Machine-learning estimates for known or invented materials

With ML-r2SCAN, we obtain for the (001) surface of NbSeP (P4/nmm) a work function of 5.22 eV.
With ML-r2SCAN, we obtain for the (001) face of La-Co-Au compound La4CoAu3 (P4/mmm, No. 123) a work function of 3.80 eV.
With ML-r2SCAN, we obtain for the (170) face of Mg-Cu-Ir compound MgCuIr2 (Cmcm, No. 63) a work function of 4.32 eV.
Calculations on the (10-10) face of InV3Se6 (indium vanadium selenide) (P-62m, No. 189) with ML-r2SCAN yield a work function of 4.95 eV.
With ML-r2SCAN, we obtain for the (211) face of Mo2RhB2 (molybdenum rhodium boride) (P4/mbm, No. 127) a work function of 4.70 eV.
With ML-r2SCAN, we obtain for the (103) face of Hf4Re4P (hafnium rhenium phosphide) (P4/mmm, No. 123) a work function of 4.07 eV.
Calculations on the (110) face of Ru-Ni-Al compound Ru2NiAl (Fm-3m, No. 225) with ML-r2SCAN yield a work function of 4.83 eV.
Calculations on B7Ir8ScY(011) (Fddd, No. 70) with ML-r2SCAN yield a work function of 4.31 eV.